Machine-learning estimates, not calculations

ML-r²SCAN+rVV10 run on Fm-3m Cu(100) on I41md TaAs(101) finished: ideal work of separation (W_sep) = 2.84 J/m2
ML-r²SCAN+rVV10 run on P-3m1 Ag2BaS2(10-11) on P-3m1 BaMg2P2(10-11) finished: ideal work of separation (W_sep) = 1.16 J/m2
ML-r²SCAN+rVV10 run on rhombohedral Sb(0001) on fluorite-type NiSi2(111) finished: ideal work of separation (W_sep) = 0.65 J/m2
ML-r²SCAN+rVV10 run on cubic Li2AgSb(110) on half-Heusler NdPdBi(110) finished: ideal work of separation (W_sep) = 1.67 J/m2